Formula & Symmetry & Functional & Largest longitudinal piezoelectric stress constant [C/m2] \\
\hline
Cd2VO3(PO4) & Cm, monoclinic & ML-r2SCAN & 1.91 \\
rubidium lanthanum tin selenide (RbLaSnSe4) & P21, monoclinic & ML-r²SCAN+rVV10 and r²SCAN & 0.34 \\
ordered Hf0.5Zr0.5V2ZnO8 & P2, monoclinic & ML-r2SCAN & 0.30 \\
ZrAl2Te3Se5 & P312 & ML-r²SCAN+rVV10 and r²SCAN & 0.18 \\